Formula; Space group; System; Method; CO adsorption energy (HSE06+D4) [eV]
CaGeMnSe6Zn3; I4_1/acd; (001) slab; an ML model of the study of adsorption in HSE06+D4 (starting from r2SCAN's structures); -0.56